Source of all values: a machine-learned model estimating the named method's output, not calculations or measurements. Some random noise has been added.

For the binding energy (positive if they attract) (between neutral defects) for a C–Cd defect pair (CSc–CdSc) in C-type Sc<sub>2</sub>O<sub>3</sub>, the ML-HSE06 value is about 4.4 eV.
Estimated dopant segregation energy for the La3Se4/Ge(100) heterointerface hosting the aluminum interstitial (remark: an idealized interface) (ML-r²SCAN): -1.85 eV.
For the complex binding energy (energy cost of separating the pair) for neutral pair from neutral constituents of substitutional N adjacent to substitutional Bi in elemental silicon (Si), ML-HSE06 yields about 1.83 eV.
Based on ML-HSE06, the incremental interstitial binding energy for a vacancy whose nearest neighbours include two B in Si with a single gold interstitial attached (remark: all defects neutral) is estimated at 5.08 eV.
System: a Bi-on-N substitution next to a Ge-on-Si substitution (Bi_N–Ge_Si) in sinoite (Si2N2O); functional: ML-HSE06; pair binding energy for neutral defects (positive = bound): 1.5 eV.
The predicted relaxed separation work (lower of the values for leaving the impurity on the film or on the substrate) for an interface holding nitrogen impurities at 4.2e14 cm⁻² between Ni(111) and rock salt-structured TaN(001) (remark: not checked against measurements), using ML-r²SCAN, is 3.32 J/m^2.
For Mo incorporated on the Al sublattice next to Mo incorporated on the La sublattice in rhombohedral perovskite LaAlO<sub>3</sub>, ML-HSE06 gives the association energy (positive means attraction) for neutral pair from neutral constituents as 0.3 eV.
